Ba$_2$Ni$_2$BrF$_7$ [P2$_1$/m, #11], (1 0 0) surface, from the bulk band edges by ML-r2SCAN+U => E$_{vac}$ − E$_{VBM}$ 6.65 eV
Ni$_5$P$_3$ [P6$_3$/mmc, #194] by ML-PBEsol => intrinsic resistivity at 300 K 40.2 μΩ cm
YScNi$_4$ [F$\bar{4}$3m, #216] by ML-r2SCAN => B$_0$ 141 GPa
La3YSe4 [Cmmm] by ML-r2SCAN+rVV10 => predicted E$_{gap}$ 0.00 eV